Surrogate-model predictions

PdSi(101)/Ge₂As₂Te₅(0001) interface; surrogate r2SCAN+rVV10 (remark: this method failed a lab check: work of separation); ideal work of separation (W_sep) 1.02 J/m2